Estimates, from a fitted model

Columns: ML-estimated band gap [eV]; ML-estimated room-temperature thermal conductivity [W/(m K)]; ML-estimated bulk modulus [GPa]; ML-estimated melting point [K]
Mg0.38Mn0.62GeN2: 2.71, 9.5, 161, 1693
MoNa₆O₆: 3.26, 2.37, 48.2, 1105
CdSeI: 2.26, 0.64, 23.9, 833
Ag₁₁Ta₄CsO₁₆: 2.26, 0.89, 75, 1165
K₂MgSe₂O₆: 5.36, 1.79, 44.1, 1015
C₁₆H₂₂Cl₆F₂N₂Sn₀.₈₅Sr₀.₁₅: 3.43, 1.60, 10.9, 442
Ag4TeS: 0.42, 0.224, 57, 1057
BrTe0.55Se0.35S0.09N0.01: 1.83, 0.487, 13.0, 406
La₃CuTe₀.₂₁Se₆.₇₉Ge: 1.89, 0.77, 57, 1443
Sr₀.₈Ba₀.₂CO₃: 6.43, 1.09, 60, 1345
La4Pd3S6O6: 1.35, 3.01, 86, 1488
Dy₄Si₂.₇Sn₀.₃S₁₂ (P2₁/c, No. 14): 2.64, 1.16, 55, 1478
ScH₁₃PbS₇Cl₄: 2.81, 0.89, 13.8, 503
Tb1.96Nd0.04O3: 4.53, 5.2, 146, 2522
LaTlGeS₄: 2.72, 0.79, 31.6, 1202
Na0.95Rb2Li0.05MoF6: 4.70, 1.55, 46.5, 1095